These calculated values have been blurred a little, so none is exact.

According to approximate HSE06 + SOC, the change in electron Schottky barrier height for the P-on-Ge substitutional defect in the amorphous Ti0.33(Si,Ge)0.67 overlayer on Si0.5Ge0.5 (contact sample 3, site 5, neighbouring atoms: 3 Ti and 2 Si) equals about 0.0 eV.
Here the change in electron Schottky barrier height for the boron interstitial at site 2 (1 Ti and 2 Si neighbours) in an amorphous Ti0.50Si0.50 contact layer on silicon (sample 4) is given by approximate r2SCAN (VASP, relaxed, k points: 4) as 0.35 eV.
At the approximate HSE06 + SOC level, the change in electron Schottky barrier height for B substituting for Si on the film side of the interface between Si and amorphous Ti0.33Si0.67 (sample 3, site 1, 4-fold coordinated by Si) is 0.2 eV.
For a system consisting of substitutional As on Si site 2 of plane 4, with 4 Si nearest neighbors, in sample 2 of an amorphous Co0.50Si0.50 contact to Si, the approximate HSE06 + SOC change in electron Schottky barrier height is -1.0 eV.
The approximate HSE06 (VASP, unrelaxed) data give the change in electron Schottky barrier height for substitutional In at Ge site 17, coordinated by 5 Ti, 1 Ge and 3 Si, on the film side of the a-Ti0.50(Si,Ge)0.50/Si0.5Ge0.5 interface (wide sample 3) as about 0.0 eV.
Next is As for Ge in plane 4 (site 3, with 1 Ge and 3 Si as neighbours) at a contact of amorphous Ti0.50(Si,Ge)0.50 on Si0.5Ge0.5, sample 2, where approximate HSE06 + SOC puts the change in electron Schottky barrier height at -0.41 eV.
The value we adopt for the approximate r2SCAN (Ansatz, unrelaxed) change in electron Schottky barrier height of the Sn-on-Si substitution with 7 Ti and 3 Si neighbours in the film of the a-Ti0.50Si0.50-on-Si contact (site 4, sample 3) is 0.0 eV.
We consider substitutional Ga at Ge site 15, coordinated by 6 Ti, 1 Ge and 1 Si, on the film side of the a-Ti0.50(Si,Ge)0.50/Si0.5Ge0.5 interface (wide sample 3), for which the approximate HSE06 (VASP, unrelaxed) change in electron Schottky barrier height is -0.10 eV.
The approximate r2SCAN (VASP, relaxed) result for the change in electron Schottky barrier height of substitutional Sb on Si site 1 (4 Pt neighbors) in the amorphous Pt0.50Si0.50 contact film on Si (sample 2) is -0.1 eV.
Within the approximate r2SCAN (VASP, unrelaxed) approximation, the change in electron Schottky barrier height for a substitutional boron impurity at the a-Ti0.62(Si,Ge)0.38-on-Si0.5Ge0.5 contact (sample 1, atomic plane 3, Si site 2, first shell of 2 Ge and 2 Si) takes the value about 0.6 eV.
The value we adopt for the approximate HSE06 + SOC change in electron Schottky barrier height of In for Si in plane 4 (site 1, with 2 Ge and 2 Si as neighbours) at a contact of amorphous Ti0.50(Si,Ge)0.50 on Si0.5Ge0.5, sample 17 is about 0.8 eV.
Checked the approximate r2SCAN (VASP, unrelaxed, k points: 4) change in electron Schottky barrier height for the Al-on-Ge substitutional defect in the amorphous Ti0.50(Si,Ge)0.50 overlayer on Si0.5Ge0.5 (contact sample 3, site 13, neighbouring atoms: 8 Ti and 1 Si) and got about 0.0 eV.
For In for Si in plane 5 (site 3, with 4 Si as neighbours) at a contact of amorphous Ti0.50Si0.50 on Si, sample 8, the approximate r2SCAN (VASP, relaxed, k points: 4, spin orbit: False) change in electron Schottky barrier height is 0.5 eV.
The value we adopt for the approximate HSE06 + SOC change in electron Schottky barrier height of substitutional P on Ge site 1 of plane 3, with 4 Ge nearest neighbors, in sample 1 of an amorphous Ti0.50Ge0.50 contact to Ge is about -0.53 eV.
The short answer is that the approximate r2SCAN (VASP, relaxed, spin orbit: False) change in electron Schottky barrier height for the Sn-on-Si substitution with 7 Ti and 1 Si neighbours in the film of the a-Ti0.62Si0.38-on-Si contact (site 15, sample 1) is 0.1 eV.
Turning to silicon contacted by amorphous Ti0.50Si0.50 (wide sample 3) with Ga in place of Si at site 3 of plane 5 (4 neighboring Si atoms), the approximate HSE06 (VASP, unrelaxed, spin: True) change in electron Schottky barrier height amounts to 0.44 eV.
Approximate r2SCAN (VASP, relaxed) predicts the change in electron Schottky barrier height for the carbon interstitial at site 1 (3 Ti and 1 Ge neighbours) in an amorphous Ti0.50Ge0.50 contact layer on germanium (sample 2) to be about 0.15 eV.
This section concerns S for Ge in plane 2 (site 2, with 4 Ge as neighbours) at a contact of amorphous Ti0.50Ge0.50 on Ge, sample 1, whose change in electron Schottky barrier height in approximate r2SCAN (VASP, relaxed) is about -0.4 eV.
